β-Al1.5Ga0.5O3/β-AlGaO3 on β-Ga2O3(−201) was studied in an ML model of a dielectric-dependent hybrid + spin-orbit coupling (remark: this method failed a lab check), where its band offset VBM(first layer) − VBM(second layer) equals -0.2 eV.
Within an ML model of a dielectric-dependent hybrid + spin-orbit coupling, the β-Lu1.5In0.5O3–β-Ga2O3 heterointerface, strained to β-AlIn0.5Ga0.5O3 (010) (remark: this method failed a lab check) is found to have a band offset VBM(first layer) − VBM(second layer) of 0.6 eV.
Within an ML model of a dielectric-dependent hybrid + spin-orbit coupling, β-AlIn0.25Ga0.75O3/β-Al1.5In0.25Ga0.25O3 on β-Ga2O3(010) (remark: this method failed a lab check) is found to have a band offset VBM(first layer) − VBM(second layer) of 0.1 eV.
Within an ML model of a dielectric-dependent hybrid + spin-orbit coupling, the lead metastannate–Pb0.5Ba0.5ZrO3 heterointerface, strained to LaLuO3 (001) (remark: this method failed a lab check) is found to have a band offset VBM(first layer) − VBM(second layer) of 0.0 eV.
the lead metastannate–Ba0.5Pb0.5Hf0.5Ti0.5O3 heterointerface, strained to SrHf0.25Ti0.75O3 (001) was studied in an ML model of a dielectric-dependent hybrid + spin-orbit coupling (remark: this method failed a lab check), where its band offset VBM(first layer) − VBM(second layer) equals -0.1 eV.
Within an ML model of a dielectric-dependent hybrid + spin-orbit coupling, Na0.5Ag0.5TaO3/NaSbO3 on SrTiO3(001) (remark: this method failed a lab check) is found to have a band offset VBM(first layer) − VBM(second layer) of 1.3 eV.
the YLuO3–potassium niobate heterointerface, strained to BaTiO3 (001) was studied in an ML model of a dielectric-dependent hybrid + spin-orbit coupling (remark: this method failed a lab check), where its band offset VBM(first layer) − VBM(second layer) equals 0.2 eV.
Within an ML model of a dielectric-dependent hybrid + spin-orbit coupling, the barium titanate–BiSc0.75Al0.25O3 heterointerface, strained to KSbO3 (001) (remark: this method failed a lab check) is found to have a band offset VBM(first layer) − VBM(second layer) of -0.7 eV.
Within an ML model of a dielectric-dependent hybrid + spin-orbit coupling, the K0.5Na0.5Ta0.75Nb0.25O3–K0.5Ag0.5Nb0.75Sb0.25O3 heterointerface, strained to KTaO3 (001) (remark: this method failed a lab check) is found to have a band offset VBM(first layer) − VBM(second layer) of -0.2 eV.
Within an ML model of a dielectric-dependent hybrid + spin-orbit coupling, the potassium tantalate–NaNb0.5Ta0.5O3 heterointerface, strained to NdScO3 (001) (remark: this method failed a lab check) is found to have a band offset VBM(first layer) − VBM(second layer) of -0.1 eV.
the strontium hafnate–Ba0.5Sr0.5Zr0.75Sn0.25O3 heterointerface, strained to Ba0.5Sr0.5Hf0.5Sn0.5O3 (001) was studied in an ML model of a dielectric-dependent hybrid + spin-orbit coupling (remark: this method failed a lab check), where its band offset VBM(first layer) − VBM(second layer) equals 0.0 eV.
the silver tantalate–Sr0.5Ba0.5TiO3 heterointerface, strained to NdGaO3 (001) was studied in an ML model of a dielectric-dependent hybrid + spin-orbit coupling (remark: this method failed a lab check), where its band offset VBM(first layer) − VBM(second layer) equals 0.4 eV.
Within an ML model of a dielectric-dependent hybrid + spin-orbit coupling, the lead titanate–lead metastannate heterointerface, strained to BiGaO3 (001) (remark: this method failed a lab check) is found to have a band offset VBM(first layer) − VBM(second layer) of 0.6 eV.
Within an ML model of a dielectric-dependent hybrid + spin-orbit coupling, β-Al0.5In0.25Ga1.25O3/β-Al1.5Ga0.5O3 on β-Al1.25In0.25Ga0.5O3(−201) (remark: this method failed a lab check) is found to have a band offset VBM(first layer) − VBM(second layer) of 0.6 eV.
Within an ML model of a dielectric-dependent hybrid + spin-orbit coupling, Ba0.5Pb0.5HfO3/SrZrO3 on BaSn0.5Ge0.5O3(001) (remark: this method failed a lab check) is found to have a band offset VBM(first layer) − VBM(second layer) of 1.0 eV.
Within an ML model of a dielectric-dependent hybrid + spin-orbit coupling, the bismuth scandate–Y0.5La0.5LuO3 heterointerface, strained to KTa0.5Nb0.5O3 (001) (remark: this method failed a lab check) is found to have a band offset VBM(first layer) − VBM(second layer) of 0.3 eV.
LaAl0.75Sc0.25O3/KTaO3 on Ba0.5Pb0.5TiO3(001) was studied in an ML model of a dielectric-dependent hybrid + spin-orbit coupling (remark: this method failed a lab check), where its band offset VBM(first layer) − VBM(second layer) equals 0.2 eV.
the β-Ga1.75In0.25O3–β-Al0.75In0.5Ga0.75O3 heterointerface, strained to β-Al1.5Ga0.5O3 (010) was studied in an ML model of a dielectric-dependent hybrid + spin-orbit coupling (remark: this method failed a lab check), where its band offset VBM(first layer) − VBM(second layer) equals -0.1 eV.
Within an ML model of a dielectric-dependent hybrid + spin-orbit coupling, the LaSc0.5Al0.5O3–Na0.5K0.5TaO3 heterointerface, strained to AgTaO3 (001) (remark: this method failed a lab check) is found to have a band offset VBM(first layer) − VBM(second layer) of 0.1 eV.
Within an ML model of a dielectric-dependent hybrid + spin-orbit coupling, the strontium titanate–barium zirconate heterointerface, strained to AgNbO3 (001) (remark: this method failed a lab check) is found to have a band offset VBM(first layer) − VBM(second layer) of 0.6 eV.
the lead hafnate–Pb0.5Sr0.5ZrO3 heterointerface, strained to SrTiO3 (001) was studied in an ML model of a dielectric-dependent hybrid + spin-orbit coupling (remark: this method failed a lab check), where its band offset VBM(first layer) − VBM(second layer) equals -0.1 eV.
Within an ML model of a dielectric-dependent hybrid + spin-orbit coupling, β-In0.5Ga1.5O3/β-In0.25Ga1.75O3 on β-Ga2O3(010) (remark: this method failed a lab check) is found to have a band offset VBM(first layer) − VBM(second layer) of 0.1 eV.
the β-Ga1.5In0.5O3–β-In0.5Al1.5O3 heterointerface, strained to β-Ga2O3 (001) was studied in an ML model of a dielectric-dependent hybrid + spin-orbit coupling (remark: this method failed a lab check), where its band offset VBM(first layer) − VBM(second layer) equals 0.4 eV.
the lanthanum scandate–Bi0.5La0.5ScO3 heterointerface, strained to SrTiO3 (001) was studied in an ML model of a dielectric-dependent hybrid + spin-orbit coupling (remark: this method failed a lab check), where its band offset VBM(first layer) − VBM(second layer) equals -0.9 eV.
the β-Al1.5In0.25Ga0.25O3–β-AlGaO3 heterointerface, strained to β-AlGaO3 (−201) was studied in an ML model of a dielectric-dependent hybrid + spin-orbit coupling (remark: this method failed a lab check), where its band offset VBM(first layer) − VBM(second layer) equals 0.1 eV.
Within an ML model of a dielectric-dependent hybrid + spin-orbit coupling, the SrGe0.75Ti0.25O3–AgSb0.25Nb0.75O3 heterointerface, strained to KTaO3 (001) (remark: this method failed a lab check) is found to have a band offset VBM(first layer) − VBM(second layer) of -0.3 eV.
Within an ML model of a dielectric-dependent hybrid + spin-orbit coupling, the NaSb0.75Ta0.25O3–calcium hafnate heterointerface, strained to AgNbO3 (001) (remark: this method failed a lab check) is found to have a band offset VBM(first layer) − VBM(second layer) of -0.4 eV.
the barium stannate–strontium zirconate heterointerface, strained to BaSnO3 (001) was studied in an ML model of a dielectric-dependent hybrid + spin-orbit coupling (remark: this method failed a lab check), where its band offset VBM(first layer) − VBM(second layer) equals 0.0 eV.
the Ag0.5Na0.5NbO3–KNb0.25Ta0.75O3 heterointerface, strained to LaScO3 (001) was studied in an ML model of a dielectric-dependent hybrid + spin-orbit coupling (remark: this method failed a lab check), where its band offset VBM(first layer) − VBM(second layer) equals 0.5 eV.
the KNb0.75Ta0.25O3–Ag0.5Na0.5TaO3 heterointerface, strained to GdScO3 (001) was studied in an ML model of a dielectric-dependent hybrid + spin-orbit coupling (remark: this method failed a lab check), where its band offset VBM(first layer) − VBM(second layer) equals -0.4 eV.
β-Al0.25In0.25Ga1.5O3/β-Al0.75Lu0.25GaO3 on β-Ga2O3(010) was studied in an ML model of a dielectric-dependent hybrid + spin-orbit coupling (remark: this method failed a lab check), where its band offset VBM(first layer) − VBM(second layer) equals -0.1 eV.
KTa0.5Sb0.5O3/SrHf0.25Sn0.75O3 on Ba0.5Sr0.5TiO3(001) was studied in an ML model of a dielectric-dependent hybrid + spin-orbit coupling (remark: this method failed a lab check), where its band offset VBM(first layer) − VBM(second layer) equals 0.0 eV.